Throughout this document, values are a machine-learned model's estimates of what the named functional would produce, not calculations or measurements. Some random noise has been added.

Estimated attachment energy (one extra neutral interstitial joining a neutral cluster, positive if bound) for an interstitial nickel atom trapped by a complex of one vacancy and one Si on adjoining lattice sites in α-Ge (ML-predicted HSE06): about 3.7 eV.
We report the ML-predicted HSE06 E$_b$ (neutral defects, positive = bound) for the phosphorus-manganese pair ($\mathrm{P_{C}}$–$\mathrm{Mn_{i}}$) in 4H-silicon carbide as about 1.0 eV.
Method: ML-predicted HSE06; property: defect-pair binding energy; structure: the 1NN complex of a single tungsten adatom with an added fluorine atom on top of the layer in ML WSe2 (remark: all defects neutral); value: about 2.5 eV.
At the ML-predicted r2SCAN level, the interfacial segregation energy for a single manganese interstitial where Tl meets Ge(111) (remark: an idealized interface) is -1.6 eV.
We consider an interstitial copper atom bound to a single B3V defect in diamond cubic silicon, for which the ML-predicted HSE06 capture energy (drop in energy on adding one neutral interstitial to the neutral cluster) is about 2.4 eV.
Within the ML-predicted r2SCAN approximation, the film-substrate work of separation (including relaxation, with the impurity remaining on the surface where it is more stable) for the interface between Rh(111) and Ta-ended TaN(0001) (tungsten carbide structure) containing 0.11 ML of boron (remark: not checked against measurements) takes the value about 6.1 J/m2.
The pairing energy (neutral pair from neutral constituents, energy cost of separating the pair) obtained with ML-predicted HSE06 for a bismuth-for-oxygen substitution next to a gold-for-nitrogen substitution in sinoite (Si2N2O) is 1.5 eV.
The pairing energy (neutral defects, > 0 is attractive) for an indium-for-gallium substitution adjacent to an interstitial scandium atom in gallium monoarsenide, according to ML-predicted HSE06, is 0.6 eV.
For vanadium at an interstitial site trapped by a vacancy decorated with three Ga on adjacent substitutional sites in diamond-cubic Ge (Fd-3m), the ML-predicted HSE06 neutral-interstitial binding energy is about 2.1 eV.
Next is Ag(111) bonded to ZrO2(001) (tetragonal zirconia structure) with chromium impurities at 1.2e15 cm⁻² in between (remark: not checked against measurements), where ML-predicted r2SCAN puts the work of separation at about 1.59 J/m2.
With exchange and correlation described by ML-predicted HSE06, the neutral-state binding energy for the nearest-neighbour pair of silicon occupying one Te site and one niobium atom adsorbed on the sheet in ML MoTe2 is 0.71 eV.
In ML-predicted r2SCAN+rVV10, the work of separation after relaxation associated with Ta-ended TaN(0001) (tungsten carbide structure) coated with Nb(110), with hydrogen at a coverage of 1 ML at the boundary (remark: this method has passed no lab check, and failed one on pairs that react) is about 2.9 J/m2.
Evaluating the interstitial trapping energy for diamond-cubic Ge containing lithium at an interstitial site attached to the Al4V cluster (remark: all defects neutral) with ML-predicted HSE06 gives 1.2 eV.
ML-predicted HSE06 predicts the total association energy (energy released when the vacancy and all dopants come together, all species neutral) for the dopant-decorated vacancy InC3V in diamond-cubic germanium (Fd-3m, #227) to be 1.0 eV.
Property: segregation energy (negative when the best interface site is more stable than a site inside the semiconductor); system: the Be_Si substitutional defect at the junction of YGa6 and Si(111) (remark: an idealized interface); ML-predicted r2SCAN value: about -1.40 eV.
The relaxed film-substrate work of separation for the RuAl(110)/Mo2C(111) (ζ-Fe2N type) boundary decorated with an amount of oxygen equivalent to 0.75 ML (remark: this method has passed no lab check, and failed one on pairs that react), according to ML-predicted r2SCAN+rVV10, is about 2.3 J/m2.
The value we adopt for the ML-predicted r2SCAN interface segregation energy (referenced to the dopant inside the semiconductor, negative if the best interface site attracts it) of a single tungsten interstitial placed at the Os (hcp)-on-Si(110) interface (remark: an idealized interface) is -2.5 eV.
With ML-predicted r2SCAN, the interface segregation energy (lowest-energy interface site minus semiconductor bulk site) for an extra sulfur atom between lattice sites at an interface site in the TaYO4/Si(100) stack (remark: an idealized interface; a learned potential made the glass) is -3.0 eV.
